Properties predicted by machine learning for materials that may not exist

When a (101̄3)-oriented Nb₄CO₃ surface (space group P6₃/mmc) is calculated with ML-DFT-r2SCAN, the surface formation energy is 2.02 J m⁻². When Si covered by Tm₀.₇Y₀.₃O₁.₅ is calculated with ML-r2SCAN with hybrid band edges (remark: a learned potential made the glass; this method failed a lab check; 4f levels left out), the conduction-edge offset (insulator minus the semiconductor) is 1.63 eV. We ran ML-DFT-r2SCAN on a (111)-oriented Al₂CdSe₄ surface (space group Pnma) and found that its surface formation energy is 0.44 J m⁻². We ran ML-r2SCAN+rVV10 on a (0001)-oriented K₁₄ScAs₃Se₂₀S₇ surface (space group P3) and found that its surface formation energy is 0.28 J m⁻². We ran ML-r2SCAN+rVV10 on the neutral V_Se defect in Sc₂CdSe₄ (space group Fd3̄m) (Se-rich) and found that its formation energy is 3.12 eV. When tricalcium diarsenide (space group Cmcm) is calculated with ML-r2SCAN+rVV10, the formation energy from the elements is -1.34 eV per atom. We ran ML-r2SCAN+rVV10 on a-Te₆₁S₃₅Hf₄ (remark: a learned potential made the glass) and found that its density is 4.87 g cm⁻³. We ran ML-r2SCAN+rVV10 on C13H14N2O3 (space group P21) and found that its me* is 7.5 mₑ. We ran ML-r2SCAN with HSE06 band edges on a Gd₃Si₅/AlGaN₂(0001) Schottky contact (remark: this method failed a lab check; 4f levels left out) and found that its ΦBn is 1.21 eV. We ran ML-DFT-r2SCAN on magnesium metasilicate (space group Pnma) and found that its ε(0) is 14.2. We ran ML-r2SCAN+rVV10 on dialuminum tritelluride (space group I4̄2d) (at 300 K) and found that its isotopically pure lattice thermal conductivity is 4.5 W/m-K. We ran ML-DFT-r2SCAN on W14IrCu (space group Amm2) and found that its plasma energy ħω_p is 4.45 eV. When the (201) surface of Pd5Ru2Al (space group Pbam) is calculated with ML-DFT-r2SCAN, the O adsorption energy (r2SCAN) is -0.18 eV. When the Al_Si defect in Cu₂MgSiTeSe₃ (space group Cm) (in the growth that favours it most) is calculated with ML-r2SCAN with HSE06 band edges (remark: further charges may be stable), the formation energy (EF = Eg/2) is 0.05 eV. We ran ML-r2SCAN with HSE06 band edges on Ce on Li's site in LiAlSi2O6 (space group C2/c) (remark: further charges may be stable) and found that its E(0/+) - E_VBM is 6.08 eV. When ThZn₂Si₃O₁₀ (space group C2/c) (at 300 K) is calculated with ML-r2SCAN+U, the isotopically pure lattice thermal conductivity is 2.74 W/m-K.